Throughout this document, values are a machine-learned model's estimates of what the named functional would produce, not calculations or measurements. Some random noise has been added.

As for Hf(i)-W(i) in hexagonal La2O3 (P-3m1, No. 164), the E_b for neutral defects (energy released on pairing) with ML-estimated HSE06 hybrid DFT comes out at about -0.1 eV.
The value we adopt for the ML-estimated r2SCAN meta-GGA segregation energy (best interface site versus semiconductor bulk, negative values favour pile-up) of a single N interstitial located at the Ge(111)/Hf5Si3 (Mn5Si3 type) boundary (remark: an idealized interface) is -2.92 eV.
For reference, the ML-estimated HSE06 hybrid DFT association energy (energy cost of separating the pair) for neutral pair from neutral constituents for interstitial Li next to interstitial Nb in diamond-cubic Ge (Fd-3m) is 0.8 eV.
The entry for an interface holding Si at 12.6 atoms per nm² between Ag(001) and Ti-terminated Ti2SC(0001) (211 MAX type) (remark: not checked against measurements) records the ML-estimated r2SCAN meta-GGA work of separation as 1.59 J/m².
The dopant segregation energy (best interface site relative to the semiconductor interior, negative if the interface is preferred) that ML-estimated r2SCAN meta-GGA assigns to the LaSe/Si(111) interface with substitutional Ge (remark: an idealized interface) is 0.02 eV.
The pair binding energy for neutral defects (energy released on pairing) for a pair made of a Br-on-Si substitution and a Pt-on-Ge substitution ($\mathrm{Br_{Si}}$–$\mathrm{Pt_{Ge}}$) in zinc blende Si$_{0.5}$Ge$_{0.5}$ (ordered mixed crystal), according to ML-estimated HSE06 hybrid DFT, is 2.2 eV.
